Surrogate-model predictions

We ran ML-r2SCAN+rVV10 on the AlB2 (0001)/Pb (110) interface and found that its work of separation is 1.06 J/m².
We ran ML-r2SCAN+rVV10 on Pm-3m Ti3InN(100) on P63/mmc Ti2GaC(0001) and found that its work of separation is 3.64 J/m².
We ran ML-r2SCAN+rVV10 on the BaNb4O6 (001)/tetragonal PbTiO3 (210) interface (remark: this method failed a lab check: work of separation) and found that its work of separation is 1.72 J/m².
We ran ML-r2SCAN+rVV10 on the Nb2AlC (0001)/Mo2C (101) interface and found that its work of separation is 4.94 J/m².
We ran ML-r2SCAN+rVV10 on the cubic TaN (100)/BiTi8O7 (010) interface and found that its work of separation is 2.24 J/m².
When Cmcm CaAg(001) on Pm-3m KTaO3(110) is calculated with ML-r2SCAN+rVV10 (remark: this method failed a lab check: work of separation), the work of separation is 1.57 J/m².
We ran ML-r2SCAN+rVV10 on the Hf2S (0001)/InN (0001)A interface (remark: this method failed a lab check: work of separation) and found that its work of separation is 4.13 J/m².
We ran ML-r2SCAN+rVV10 on the Sc2C (0001)/V3B2 (201) interface and found that its work of separation is 3.39 J/m².
When the Mg (10-11)/Ta2O5 (100) interface is calculated with ML-r2SCAN+rVV10 (remark: this method failed a lab check: work of separation), the work of separation is 0.87 J/m².
When the TeO2 (101)/BaMg2Bi2 (10-11) interface is calculated with ML-r2SCAN+rVV10, the work of separation is 0.89 J/m².
When the Fe4N (110)/Sc3InN (100) interface is calculated with ML-r2SCAN+rVV10, the work of separation is 2.82 J/m².
We ran ML-r2SCAN+rVV10 on the BaAg2 (112)/TaB2 (10-11) interface and found that its work of separation is 1.74 J/m².